KTaO<sub>3</sub>–Ag<sub>0.5</sub>K<sub>0.5</sub>NbO<sub>3</sub> heterointerface (substrate: Ca<sub>0.5</sub>Pb<sub>0.5</sub>ZrO<sub>3</sub>(001)) by an ML model of a dielectric-dependent hybrid + SOC (remark: this method failed a lab check) → hole barrier from the first layer into the second -0.4 eV
β-Al0.75Ga1.25O3/β-In0.25Ga1.75O3 on β-Al0.25Ga1.75O3(001) by an ML model of a dielectric-dependent hybrid + SOC (remark: this method failed a lab check) → hole barrier from the first layer into the second -0.1 eV
PbHfO<sub>3</sub>–BaTi<sub>0.75</sub>Sn<sub>0.25</sub>O<sub>3</sub> heterointerface (substrate: SrSnO<sub>3</sub>(001)) by an ML model of a dielectric-dependent hybrid + SOC (remark: this method failed a lab check) → hole barrier from the first layer into the second 0.9 eV
Ag<sub>0.5</sub>K<sub>0.5</sub>TaO<sub>3</sub>–PbTiO<sub>3</sub> heterointerface (substrate: Sr<sub>0.5</sub>Pb<sub>0.5</sub>Hf<sub>0.5</sub>Sn<sub>0.5</sub>O<sub>3</sub>(001)) by an ML model of a dielectric-dependent hybrid + SOC (remark: this method failed a lab check) → hole barrier from the first layer into the second -0.8 eV
PbSnO3/Sr0.5Pb0.5SnO3 on NaNbO3(001) by an ML model of a dielectric-dependent hybrid + SOC (remark: this method failed a lab check) → hole barrier from the first layer into the second 0.0 eV
BaTi<sub>0.5</sub>Sn<sub>0.5</sub>O<sub>3</sub>–BaSn<sub>0.5</sub>Hf<sub>0.5</sub>O<sub>3</sub> heterointerface (substrate: Ba<sub>0.5</sub>Pb<sub>0.5</sub>Hf<sub>0.5</sub>Ti<sub>0.5</sub>O<sub>3</sub>(001)) by an ML model of a dielectric-dependent hybrid + SOC (remark: this method failed a lab check) → hole barrier from the first layer into the second 0.3 eV
LaScO<sub>3</sub>–K<sub>0.5</sub>Na<sub>0.5</sub>Ta<sub>0.5</sub>Nb<sub>0.5</sub>O<sub>3</sub> heterointerface (substrate: NdScO<sub>3</sub>(001)) by an ML model of a dielectric-dependent hybrid + SOC (remark: this method failed a lab check) → hole barrier from the first layer into the second -0.1 eV
PbTiO3/LaAlO3 on LaSc0.25In0.75O3(001) by an ML model of a dielectric-dependent hybrid + SOC (remark: this method failed a lab check) → hole barrier from the first layer into the second 0.9 eV
Ba<sub>0.5</sub>Pb<sub>0.5</sub>Hf<sub>0.25</sub>Ti<sub>0.75</sub>O<sub>3</sub>–PbTi<sub>0.75</sub>Sn<sub>0.25</sub>O<sub>3</sub> heterointerface (substrate: LaLuO<sub>3</sub>(001)) by an ML model of a dielectric-dependent hybrid + SOC (remark: this method failed a lab check) → hole barrier from the first layer into the second -0.2 eV
PbTi<sub>0.25</sub>Zr<sub>0.75</sub>O<sub>3</sub>–BaZrO<sub>3</sub> heterointerface (substrate: KTaO<sub>3</sub>(001)) by an ML model of a dielectric-dependent hybrid + SOC (remark: this method failed a lab check) → hole barrier from the first layer into the second 1.2 eV
β-AlGaO<sub>3</sub>–β-In<sub>0.5</sub>Al<sub>1.5</sub>O<sub>3</sub> heterointerface (substrate: β-Al<sub>0.75</sub>In<sub>0.5</sub>Ga<sub>0.75</sub>O<sub>3</sub>(−201)) by an ML model of a dielectric-dependent hybrid + SOC (remark: this method failed a lab check) → hole barrier from the first layer into the second 0.0 eV
β-Al<sub>0.25</sub>In<sub>0.25</sub>Ga<sub>1.5</sub>O<sub>3</sub>–β-AlGaO<sub>3</sub> heterointerface (substrate: β-Al<sub>0.75</sub>In<sub>0.25</sub>GaO<sub>3</sub>(010)) by an ML model of a dielectric-dependent hybrid + SOC (remark: this method failed a lab check) → hole barrier from the first layer into the second 0.0 eV
LaGaO<sub>3</sub>–NaTaO<sub>3</sub> heterointerface (substrate: PbZr<sub>0.5</sub>Ge<sub>0.5</sub>O<sub>3</sub>(001)) by an ML model of a dielectric-dependent hybrid + SOC (remark: this method failed a lab check) → hole barrier from the first layer into the second 0.1 eV
SrTi<sub>0.75</sub>Zr<sub>0.25</sub>O<sub>3</sub>–SrSnO<sub>3</sub> heterointerface (substrate: Ba<sub>0.5</sub>Pb<sub>0.5</sub>TiO<sub>3</sub>(001)) by an ML model of a dielectric-dependent hybrid + SOC (remark: this method failed a lab check) → hole barrier from the first layer into the second 0.8 eV
β-Ga<sub>0.75</sub>Al<sub>1.25</sub>O<sub>3</sub>–β-Al<sub>1.5</sub>In<sub>0.25</sub>Ga<sub>0.25</sub>O<sub>3</sub> heterointerface (substrate: β-Ga<sub>2</sub>O<sub>3</sub>(010)) by an ML model of a dielectric-dependent hybrid + SOC (remark: this method failed a lab check) → hole barrier from the first layer into the second 0.1 eV
PbSnO<sub>3</sub>–Pb<sub>0.5</sub>Ba<sub>0.5</sub>ZrO<sub>3</sub> heterointerface (substrate: NdGaO<sub>3</sub>(001)) by an ML model of a dielectric-dependent hybrid + SOC (remark: this method failed a lab check) → hole barrier from the first layer into the second -0.2 eV
Ag<sub>0.5</sub>K<sub>0.5</sub>NbO<sub>3</sub>–SrSn<sub>0.75</sub>Zr<sub>0.25</sub>O<sub>3</sub> heterointerface (substrate: AgNbO<sub>3</sub>(001)) by an ML model of a dielectric-dependent hybrid + SOC (remark: this method failed a lab check) → hole barrier from the first layer into the second 1.1 eV
CaSnO<sub>3</sub>–Pb<sub>0.5</sub>Ba<sub>0.5</sub>ZrO<sub>3</sub> heterointerface (substrate: LaSc<sub>0.5</sub>In<sub>0.5</sub>O<sub>3</sub>(001)) by an ML model of a dielectric-dependent hybrid + SOC (remark: this method failed a lab check) → hole barrier from the first layer into the second -1.3 eV
β-Ga<sub>2</sub>O<sub>3</sub>–β-Ga<sub>0.5</sub>Al<sub>1.5</sub>O<sub>3</sub> heterointerface (substrate: β-Ga<sub>2</sub>O<sub>3</sub>(−201)) by an ML model of a dielectric-dependent hybrid + SOC (remark: this method failed a lab check) → hole barrier from the first layer into the second 0.4 eV
β-Al<sub>0.5</sub>Sc<sub>0.25</sub>Ga<sub>1.25</sub>O<sub>3</sub>–β-AlGa<sub>0.5</sub>In<sub>0.5</sub>O<sub>3</sub> heterointerface (substrate: β-Al<sub>0.5</sub>In<sub>0.25</sub>Ga<sub>1.25</sub>O<sub>3</sub>(001)) by an ML model of a dielectric-dependent hybrid + SOC (remark: this method failed a lab check) → hole barrier from the first layer into the second 0.0 eV
PbSn<sub>0.25</sub>Zr<sub>0.75</sub>O<sub>3</sub>–NaTaO<sub>3</sub> heterointerface (substrate: Ba<sub>0.5</sub>Sr<sub>0.5</sub>ZrO<sub>3</sub>(001)) by an ML model of a dielectric-dependent hybrid + SOC (remark: this method failed a lab check) → hole barrier from the first layer into the second 0.5 eV
BiScO3/Ba0.5Ca0.5Hf0.25Sn0.75O3 on SrTiO3(001) by an ML model of a dielectric-dependent hybrid + SOC (remark: this method failed a lab check) → hole barrier from the first layer into the second 1.7 eV
BaTi<sub>0.25</sub>Hf<sub>0.75</sub>O<sub>3</sub>–LaScO<sub>3</sub> heterointerface (substrate: SrTiO<sub>3</sub>(001)) by an ML model of a dielectric-dependent hybrid + SOC (remark: this method failed a lab check) → hole barrier from the first layer into the second -0.3 eV
β-In0.5Ga1.5O3/β-Al1.25Ga0.75O3 on β-Ga2O3(010) by an ML model of a dielectric-dependent hybrid + SOC (remark: this method failed a lab check) → hole barrier from the first layer into the second 0.1 eV
BiAlO<sub>3</sub>–LaY<sub>0.5</sub>Al<sub>0.5</sub>O<sub>3</sub> heterointerface (substrate: Na<sub>0.5</sub>Ag<sub>0.5</sub>SbO<sub>3</sub>(001)) by an ML model of a dielectric-dependent hybrid + SOC (remark: this method failed a lab check) → hole barrier from the first layer into the second 0.8 eV
LaScO3/Sr0.5Pb0.5HfO3 on LaScO3(001) by an ML model of a dielectric-dependent hybrid + SOC (remark: this method failed a lab check) → hole barrier from the first layer into the second -0.8 eV
K0.5Na0.5Ta0.75Nb0.25O3/LaScO3 on K0.5Na0.5Ta0.75Nb0.25O3(001) by an ML model of a dielectric-dependent hybrid + SOC (remark: this method failed a lab check) → hole barrier from the first layer into the second -0.2 eV
Pb<sub>0.5</sub>Ca<sub>0.5</sub>SnO<sub>3</sub>–Ca<sub>0.5</sub>Ba<sub>0.5</sub>HfO<sub>3</sub> heterointerface (substrate: SrTiO<sub>3</sub>(001)) by an ML model of a dielectric-dependent hybrid + SOC (remark: this method failed a lab check) → hole barrier from the first layer into the second 1.2 eV
KNb<sub>0.5</sub>Ta<sub>0.5</sub>O<sub>3</sub>–PbSn<sub>0.25</sub>Zr<sub>0.75</sub>O<sub>3</sub> heterointerface (substrate: KTaO<sub>3</sub>(001)) by an ML model of a dielectric-dependent hybrid + SOC (remark: this method failed a lab check) → hole barrier from the first layer into the second -0.8 eV
PbTiO<sub>3</sub>–LaLu<sub>0.5</sub>Al<sub>0.5</sub>O<sub>3</sub> heterointerface (substrate: BaTi<sub>0.25</sub>Ge<sub>0.75</sub>O<sub>3</sub>(001)) by an ML model of a dielectric-dependent hybrid + SOC (remark: this method failed a lab check) → hole barrier from the first layer into the second 0.9 eV
LaAl0.75Y0.25O3/Ba0.5Ca0.5HfO3 on Ca0.5Pb0.5Zr0.5Ge0.5O3(001) by an ML model of a dielectric-dependent hybrid + SOC (remark: this method failed a lab check) → hole barrier from the first layer into the second 0.5 eV
La<sub>0.5</sub>Bi<sub>0.5</sub>Lu<sub>0.5</sub>Y<sub>0.5</sub>O<sub>3</sub>–Ba<sub>0.5</sub>Pb<sub>0.5</sub>Zr<sub>0.5</sub>Sn<sub>0.5</sub>O<sub>3</sub> heterointerface (substrate: KNbO<sub>3</sub>(001)) by an ML model of a dielectric-dependent hybrid + SOC (remark: this method failed a lab check) → hole barrier from the first layer into the second 0.8 eV